All results below come from a machine-learned surrogate that estimates what the named method would give; none is a calculation or measurement. Some random noise has been added.

The ML-predicted r2SCAN+rVV10 number for the relaxed separation energy per unit area of an interface holding 4.4e14 atoms/cm² of Cl between Al(111) and CrB-type VB(101) (remark: this method has passed no lab check, and failed one on pairs that react) is 1.48 J/m².
ML-predicted r2SCAN+rVV10 relaxed work of separation (cost per unit area of detaching the film, with the impurity on the more favourable face) for N-ended tungsten carbide-type TaN(0001) coated with Na(110), with B at 1.50 monolayer coverage at the boundary (remark: this method has passed no lab check, and failed one on pairs that react): 1.6 J/m².
[ML-predicted r2SCAN+rVV10] The work of separation (relaxed separated slabs minus the joined interface, per unit area, with the impurity on its preferred side) for baddeleyite-type ZrO2(001) coated with Au(111), with an amount of Cl equivalent to 0.45 ML at the boundary (remark: this method failed a lab check: a work of adhesion's change between two substrates) is 0.4 J/m2.
For a system consisting of the Sn(100)/Fe2P-type Pd2Si(11-21) junction incorporating O at 2/3 monolayer coverage (remark: not checked against measurements), the ML-predicted r2SCAN interfacial work of separation (both surfaces relaxed, impurity retained by the one that binds it more strongly) is 1.23 J/m².
Our ML-predicted r2SCAN estimate of the separation energy per unit area (after relaxation, impurity kept on the side that minimizes the energy) for Mo(110) in contact with SiO2(100) (rutile structure) across an interface containing 0.80 ML of N (remark: not checked against measurements) is 0.6 J/m2.
The table lists the ML-predicted r2SCAN+rVV10 separation energy per unit area (after relaxation, impurity kept on the side that minimizes the energy) for Pb(001) deposited over 1.1e15 atoms/cm² of Mn on YF3(001) (β-YF3 structure) (remark: this method failed a lab check: a work of adhesion's change between two substrates) as about 0.35 J/m2.
Modelling the Pd(111)/spinel-type MgAl2O4(001) interface with 0.14 ML of B (remark: this method failed a lab check: a work of adhesion's change between two substrates) with ML-predicted r2SCAN+rVV10, one finds that the work of separation (relaxed, with the impurity staying on whichever surface gives the lower energy) is 1.2 J/m².
The ML-predicted r2SCAN+rVV10 prediction for the relaxed work of adhesion of the interface between Cr(110) and NiGe(210) (MnP structure) containing B at 11.0 atoms per nm² (remark: this method has passed no lab check, and failed one on pairs that react) is 2.5 J/m2.
In ML-predicted r2SCAN, the work of adhesion (energy per area to part the interface into relaxed surfaces, leaving the impurity where the energy is lower) associated with Pt(111) bonded to Li2O(111) (antifluorite structure) with 12.7 atoms/nm² of B in between (remark: not checked against measurements) is about 1.1 J/m2.
The work of separation after relaxation that ML-predicted r2SCAN assigns to Cr(110)/TaN(10-10) (tungsten carbide structure) with 0.75 ML of P between film and substrate (remark: not checked against measurements) is 0.6 J/m².
Using ML-predicted r2SCAN, we find that the separation energy per unit area (after relaxation, impurity kept on the side that minimizes the energy) for Al(001) on C49-type TiSi2(001) with Zr at a coverage of 1/4 ML between them (remark: not checked against measurements) is 2.7 J/m2.
Entry for an interface holding a sheet density of 7.9e14 B atoms per cm² between Ru(0001) and fluorite-type CaF2(111) (remark: not checked against measurements): ML-predicted r2SCAN relaxed work of adhesion = 0.4 J/m2.
As for an overlayer of Ir(111) on ruthenium diboride-type OsB2(110) with 0.55 ML of H at the buried interface (remark: not checked against measurements), the relaxed separation work with ML-predicted r2SCAN comes out at about 1.5 J/m².
With ML-predicted r2SCAN, the relaxed film-substrate work of separation for Au(111) on rock salt-type KCl(001) with Cl at 6.0 atoms per nm² trapped beneath the film (remark: not checked against measurements) is 0.17 J/m2.
The ML-predicted r2SCAN number for the film-substrate work of separation (including relaxation, with the impurity remaining on the surface where it is more stable) of berlinite-type GaPO4(01-12) coated with Pt(001), with a sheet density of 6.0e14 S atoms per cm² at the boundary (remark: not checked against measurements) is 0.0 J/m².
